Formula, Space group, Functional, Rigidity modulus [GPa]
lanthanum indium tin carbide La18In6Sn3C, "P-3m1, trigonal", ML-r2SCAN+rVV10, 23.9